Surrogate-model predictions

Task: estimate the ML-predicted r2SCAN+rVV10 result for a film of cubic HfO$_2$(110) on Ca$_3$BiN(110).
Answer: work of separation W$_{sep}$ 1.26 J/m²

Q: What does ML-predicted r2SCAN+rVV10 give for a film of BaBiO$_3$(10$\bar{1}$) on CaCl$_2$(010)?
A: The work of separation W$_{sep}$ is 0.8 J/m².